Calculated results with some random noise added

rutile SnO2, nearest-neighbour pair of In substituting for Sn and the Al-on-Sn substitution by approximate HSE06 (remark: Al_Sn–In_Sn(+2) can rearrange into a lower defect; the host may rearrange around Al_Sn–In_Sn(+2)) → binding energy (positive if they attract) (Fermi level at the valence band's top) 0.55 eV
bixbyite Sc2O3, interstitial hydrogen beside silicon substituting for scandium by approximate HSE06 → binding energy (positive if they attract) (Si_Sc(-1) + H_i(-1) → Si_Sc–H_i(-2)) -0.53 eV
rutile (TiO2), Al in place of one Ti atom next to a missing O atom by approximate HSE06 (remark: sensitive to the host's soft mode) → energy lowering upon pairing, Al_Ti(0) + v_O(+2) → Al_Ti–v_O(+2) 0.27 eV
monoclinic Ga2O3, C_O substitution next to a Ge atom occupying a Ga site by approximate HSE06 → binding energy (positive if they attract) (C_O(-2) + Ge_Ga(+1) → C_O–Ge_Ga(-1)) 1.28 eV